# Values estimated by a neural network for known or invented materials (not calculations)

formula, symmetry, system, functional, remark, result
CdZn4Se5, No. 82, -, "ML-r2SCAN+rVV10, quasi-harmonic to first order", -, direction-averaged linear expansion coefficient α_L(300 K) computed with the r2SCAN functional 6.7 ppm/°C
single-layer hafnium disulfide contacted by platinum ditelluride, -, -, ML-r2SCAN+rVV10 with HSE06 band edges, this method failed a lab check, n-type barrier height 0.25 eV
amorphous Fe82Ge11Sr7 oxide, -, -, ML-r2SCAN+rVV10, a learned potential made the glass, mass density (ρ) 4.99 g/cm^3
(120) CoRhAs surface, No. 38, -, an ML model of the study of adsorption in HSE06+D4 (starting from r2SCAN's structures), -, HSE06+D4 adsorption energy of oxygen 0.48 eV
MgIn2Se4 homobilayer, -, -, ML-r2SCAN+rVV10, this method failed a lab check, work of adhesion 0.256 J/m^2
Na3Ru3O11, No. 201, "(Na_Ru + Ru_Na) defect complex, charge: 0", ML-DFT-r2SCAN, -, site-exchange energy for two neighboring atoms 2.81 eV
(001) Au4Ge5S surface, No. 121, -, ML-DFT-r2SCAN, -, surface energy 0.59 J/m^2
RaTeO3, No. 11, -, ML-DFT-r2SCAN, -, B_0 40.3 GPa
(10-119) Ta2MnCo5B2 surface, No. 166, -, ML-DFT-r2SCAN, -, DFT-r2SCAN adsorption energy of atomic oxygen -2.16 eV
a-Ge7Sb50Si15Te28, -, -, ML-r2SCAN+rVV10, a learned potential made the glass, formation energy per atom 0.09 eV per atom
Fm-3m BaS(100) on I-42d CuGaS2(101), -, -, ML-r2SCAN+rVV10, this method failed a lab check, interfacial work of separation 0.56 J/m^2
(010) Ca3SnO4 surface, No. 26, -, an ML model of the study of adsorption in HSE06 (starting from r2SCAN's structures), -, HSE06 adsorption energy of CO -0.24 eV